Crystal; Space group; Functional; Valence band maximum below the vacuum level [eV]
MgTlO4Sb(010) slab; Pnma; ML-r2SCAN+rVV10; 5.7